Crystal; Method; Remark; Formation energy per atom (E_form) [eV/atom]
amorphous Zr0.86La0.14O0.772N0.772; ML-r2SCAN+rVV10; a learned potential made the glass; -2.6
amorphous 63.4HfO2–24.2Al2O3–12.4CaO (mol%); ML-r2SCAN+rVV10; a learned potential made the glass; -3.5
amorphous In55Mg34As11 oxide; ML-r2SCAN+rVV10; a learned potential made the glass; -2.1
amorphous 68.1B2O3–31.9HfO2 (mol%); ML-r2SCAN+rVV10; a learned potential made the glass; -2.8
amorphous Si46Ga29Nb25; ML-r2SCAN+rVV10; a learned potential made the glass; -0.1
amorphous Y59Ta41; ML-r²SCAN; a learned potential made the glass; 0.3
amorphous In64Ga26Sn10 oxide; ML-r2SCAN+rVV10; a learned potential made the glass; -1.8
amorphous Fe77P18Co5; ML-r²SCAN; a learned potential made the glass; -0.1
amorphous Si97B3 oxide; ML-r2SCAN+rVV10; a learned potential made the glass; -3.0
amorphous 62.6Ta2O5–24.4HfO2–13ZrO2 (mol%); ML-r2SCAN+rVV10; a learned potential made the glass; -3.2
amorphous 37.7HfO2–34.6SiO2–23ZrO2–4.7Al2O3 (mol%); ML-r2SCAN+rVV10; a learned potential made the glass; -3.4
amorphous Zr0.94Al0.06O0.904N0.71; ML-r2SCAN+rVV10; a learned potential made the glass; -2.7
amorphous 78HfO2–22SrO (mol%); ML-r2SCAN+rVV10; a learned potential made the glass; -3.7
amorphous Zr47Ir39Ta14; ML-r²SCAN; a learned potential made the glass; -0.6
amorphous Sn82Si18 oxide; ML-r2SCAN+rVV10; a learned potential made the glass; -1.9
amorphous Ge13Sn51Se36; ML-r2SCAN+rVV10; a learned potential made the glass; -0.1
amorphous 52.6SiO2–42.1TiO2–5.3Al2O3 (mol%); ML-r2SCAN+rVV10; a learned potential made the glass; -3.1
amorphous Ge29Si8Bi63; ML-r2SCAN+rVV10; a learned potential made the glass; 0.1
amorphous Na43Hf45B12; ML-r²SCAN; a learned potential made the glass; 0.1
amorphous Ta0.62Si0.38O1.98N0.22; ML-r2SCAN+rVV10; a learned potential made the glass; -2.8
amorphous Sb38Ag62; ML-r2SCAN+rVV10; a learned potential made the glass; 0.2
amorphous 85.7MgO–5.8Al2O3–8.5ZrO2 (mol%); ML-r2SCAN+rVV10; a learned potential made the glass; -3.0
amorphous Si37B28Ti24Zr11 oxide; ML-r2SCAN+rVV10; a learned potential made the glass; -3.0
amorphous C94H6 at 2.440 g/cm³; ML-r2SCAN+rVV10; a learned potential made the glass; 0.6
amorphous Sr48C28H24 (2.322 g/cc); ML-r2SCAN+rVV10; a learned potential made the glass; -0.3
amorphous 61.7P2O5–33.3ZrO2–5Al2O3 (mol%); ML-r2SCAN+rVV10; a learned potential made the glass; -2.7
amorphous Si8Se92; ML-r2SCAN+rVV10; a learned potential made the glass; 0.0
amorphous 91.9GeO2–8.1Al2O3 (mol%); ML-r2SCAN+rVV10; a learned potential made the glass; -1.9
amorphous Ge13Sb36Te51; ML-r2SCAN+rVV10; a learned potential made the glass; 0.0
amorphous 52.8HfO2–24.7SiO2–12.4In2O3–10.1MgO (mol%); ML-r2SCAN+rVV10; a learned potential made the glass; -3.1
amorphous P95Zr5 oxide; ML-r2SCAN+rVV10; a learned potential made the glass; -2.3
amorphous Sb10Se83S7; ML-r2SCAN+rVV10; a learned potential made the glass; 0.0